Surrogate-model predictions for known or invented materials

Ti2CrW [P4/mmm]; ML-r²SCAN; resistivity × MFP along the best axis: 6.56 ×10⁻¹⁶ Ω m²
Zn2TaRh5B2 [R-3m]; ML-r²SCAN; resistivity × MFP along the best axis: 20.3 ×10⁻¹⁶ Ω m²
hexagonal TiMoCo2As4 [P-6m2, #187]; ML-r²SCAN; resistivity × MFP along the best axis: 15.9 ×10⁻¹⁶ Ω m²
tetragonal Sr2Zn3In4Cu [P-4m2, #115]; ML-r²SCAN; resistivity × MFP along the best axis: 12.5 ×10⁻¹⁶ Ω m²
In5Al [Amm2]; ML-r²SCAN; resistivity × MFP along the best axis: 8.0 ×10⁻¹⁶ Ω m²
rhombohedral CaHfZr2N4 [R3m, #160]; ML-r²SCAN; resistivity × MFP along the best axis: 13.4 ×10⁻¹⁶ Ω m²
orthorhombic In3HfAs4 [Cmmm, #65]; ML-r2SCAN+rVV10; resistivity × MFP along the best axis: 17.9 ×10⁻¹⁶ Ω m²
TiTaNiPt [P4mm]; ML-r²SCAN; resistivity × MFP along the best axis: 10.8 ×10⁻¹⁶ Ω m²
monoclinic Ba8AuGa2 [C2/m, #12]; ML-r²SCAN; resistivity × MFP along the best axis: 45.4 ×10⁻¹⁶ Ω m²
rhombohedral Y16Zr21N40 [R-3m, #166]; ML-r²SCAN; resistivity × MFP along the best axis: 21.4 ×10⁻¹⁶ Ω m²
rhombohedral LaCu2Ga [R-3m, #166]; ML-r²SCAN; resistivity × MFP along the best axis: 10.4 ×10⁻¹⁶ Ω m²
rhombohedral GaPd [R-3m, #166]; ML-r2SCAN+rVV10; resistivity × MFP along the best axis: 12.7 ×10⁻¹⁶ Ω m²
monoclinic InCo3P2 [C2/m, #12]; ML-r²SCAN; resistivity × MFP along the best axis: 21.0 ×10⁻¹⁶ Ω m²
tetragonal Y2MnNi4Ir3 [P-4m2, #115]; ML-r²SCAN; resistivity × MFP along the best axis: 16.0 ×10⁻¹⁶ Ω m²
V4Ru3Ag [P4/mmm]; ML-r²SCAN; resistivity × MFP along the best axis: 10.4 ×10⁻¹⁶ Ω m²
orthorhombic La3Zn3Ga2 [Cmcm, #63]; ML-r²SCAN; resistivity × MFP along the best axis: 25.0 ×10⁻¹⁶ Ω m²
tetragonal La6MgB4Ru2W4 [I4/mcm, #140]; ML-r²SCAN; resistivity × MFP along the best axis: 20.1 ×10⁻¹⁶ Ω m²
tetragonal HfZnAl [I4/m, #87]; ML-r²SCAN; resistivity × MFP along the best axis: 14.2 ×10⁻¹⁶ Ω m²
monoclinic Sc8Li2Au [C2/m, #12]; ML-r²SCAN; resistivity × MFP along the best axis: 28.9 ×10⁻¹⁶ Ω m²
triclinic Pt8Cu2S [P-1, #2]; ML-r²SCAN; resistivity × MFP along the best axis: 13.7 ×10⁻¹⁶ Ω m²
tetragonal Fe2Ga2Al [P4/mbm, #127]; ML-r²SCAN; resistivity × MFP along the best axis: 26.0 ×10⁻¹⁶ Ω m²
orthorhombic La5Ge3 [Cmcm, #63]; ML-r²SCAN; resistivity × MFP along the best axis: 34.8 ×10⁻¹⁶ Ω m²
monoclinic Sc4AuAsTe2 [P2/m, #10]; ML-r²SCAN; resistivity × MFP along the best axis: 20.2 ×10⁻¹⁶ Ω m²
Zr4AgBi3 [I4/mmm]; ML-r²SCAN; resistivity × MFP along the best axis: 16.4 ×10⁻¹⁶ Ω m²